Values estimated by a neural network for materials that may not exist (not calculations):

Compound; Space group; Functional; Effective mass of electrons [m₀]
Cs3HI2; P-3m1, trigonal; ML-r2SCAN+rVV10; 0.57